Rough figures, taken from calculations and perturbed at random.

The approximate HSE06 transition level ε(0/−1) measured down from the CBM for the C_S–O_S center in molybdenite (molybdenum disulfide) (P6_3/mmc, hexagonal) (remark: C_S–O_S(0) has its parts in two layers; C_S–O_S(-1) has its parts in two layers) is 0.96 eV.
For the Pd(100)–ML Bi2Te3 interface (remark: the sheet didn't stay whole; this method failed a lab check: a barrier's change between two contacts, against spectra), the p-type Schottky barrier height at the approximate r2SCAN+rVV10 with HSE06 band edges level of theory is about 1.1 eV.
The approximate r2SCAN number for the ΔE_seg (InP bulk → interface) of Zn replacing Al or In at the interface of In0.5Al0.5As grown on InP(001) (1.43·10¹⁴ at./cm²) is -0.03 eV.
In this work, the metastable transition level ε(0/−1) measured down from the CBM for the H_i–O_i center in silicon-I at the approximate HSE06 level is 0.46 eV.
The approximate r2SCAN functional places the transition level ε(+4/+3) measured from the VBM for the Ge_Zr–N_O center in monoclinic zirconia at 0.24 eV.
In the case of the 2D heterostructure MgAl2S4/Bi2Te2S (remark: this method failed a lab check: barrier for holes), the valence band offset ΔE_v (positive if lower in MgAl2S4) from approximate r2SCAN+rVV10 with HSE06 band edges is 0.36 eV.
Q: What is the approximate PBE0 association energy ((Si_In-Sn_In)^+2 formed from Si_In^+1 + Sn_In^+1, positive = bound) for Si on In's site next to Sn on In's site in bixbyite In2O3 (Ia-3)? A: about -0.12 eV.
Result for Y2SiO5(20-1) with an ε-GaSe(0001) overlayer, approximate r2SCAN+rVV10 level, separation work: 0.8 J/m2.
With the approximate HSE06 + spin-orbit coupling functional, the segregation energy ΔE_seg vs. bulk for a substitutional Ga dopant on the Si site with 7 Ti and 2 Si neighbours (site 11) in an amorphous Ti0.50(Si,Ge)0.50 contact layer on Si0.5Ge0.5 (sample 7) works out to about -0.28 eV.
Method: approximate HSE06; property: transition level ε(0/−1) measured from the VBM; structure: Al on Hf's site next to Zr on Hf's site in HfO2 (Pca21); value: 0.8 eV.
Here the association energy (neutral pair from neutral constituents, positive = bound) for the F_O–Ga_Sn center in rutile tin dioxide (P4_2/mnm, tetragonal) is given by approximate HSE06 as about 2.4 eV.
With the approximate r2SCAN+rVV10 with HSE06 band edges functional, the valence band offset ΔE_v (positive if lower in AgAlS2) for AgAlS2(110) covered by Zr2N2S(0001) works out to about -0.1 eV.
The approximate HSE06 value of the association energy (p-type limit, E_F = E_v, positive = bound) for the C_As–Si_In center in CuAu-I ordered InGaAs2 (long-range-ordered alloy) (remark: C_As–Si_In(0) can rearrange into a lower defect) is about 0.74 eV.
[approximate r2SCAN] The ΔE_seg (AlAs bulk → interface) for O incorporated on the As sublattice at the AlAs-on-GaAs(001) interface (1.56·10¹⁴ at./cm²) (remark: a nearly equal site gives another shift) is about -0.09 eV.
For the 2D heterostructure MoTe2/ZrSe3 (remark: this method failed a lab check: barrier for holes), the valence band offset ΔE_v (positive if lower in MoTe2) at the approximate r2SCAN+rVV10 with HSE06 band edges level of theory is about -1.35 eV.
